None of the values below was calculated or measured; each is a machine-learned estimate of what the named method would yield. Some random noise has been added.

Modelling the nearest-neighbour configuration of the Cu interstitial and Br on the Ge sublattice in SiGe, ordered as zinc blende (the real alloy is random) with estimated HSE06, one finds that the defect binding energy (pair and separate parts all uncharged, positive means bound) is 1.6 eV.
The short answer is that the estimated HSE06 attachment energy (one extra neutral interstitial joining a neutral cluster, positive if bound) for Si containing an interstitial Ru atom attached to a dopant-vacancy complex of composition AsV is about 3.72 eV.
Applied to one C atom in an interstitial position and Cr on the Ge sublattice side by side in germanium (remark: all defects neutral), estimated HSE06 gives the pair binding energy as about 2.7 eV.
At the estimated HSE06 level, the capture energy (drop in energy on adding one neutral interstitial to the neutral cluster) for the complex formed when the Hf interstitial joins the dopant-decorated vacancy P4V in Ge is 3.3 eV.
We consider a single Ni atom replacing Ge and F on the Ge sublattice side by side in Ge (Fd-3m), for which the estimated HSE06 complex binding energy (sum of the two neutral formation energies minus that of the neutral pair) is 1.2 eV.
As for the nearest-neighbour pair of Hf substituting for Ge and an interstitial Ag atom in germanium (remark: all defects neutral), the pairwise binding energy with estimated HSE06 comes out at 2.3 eV.
With the estimated HSE06 functional, the pair dissociation energy (energy needed to split the neutral pair into isolated neutral defects) for an extra H atom between lattice sites and the Au-on-Si substitution side by side in SiGe, ordered as zinc blende (the real alloy is random) works out to 1.2 eV.
The estimated HSE06 result for the binding energy (separated minus paired, all defects neutral) of a pair of adjacent defects in SiGe comprising the C-on-Ge substitution and a single Fe interstitial is 1.0 eV.
Using estimated HSE06, we find that the overall cluster binding energy (all species neutral, positive when more stable than the fully separated parts) for the SeAs3V complex in germanium is about 6.9 eV.
The neutral complex binding energy obtained with estimated HSE06 for an interstitial Mo atom as a nearest neighbour of a single Fe interstitial in Si is 0.9 eV.
Estimated capture energy (drop in energy on adding one neutral interstitial to the neutral cluster) for Si (Fd-3m) containing Cl at an interstitial site attached to a vacancy with two Ga on neighbouring lattice sites (estimated HSE06): 4.4 eV.
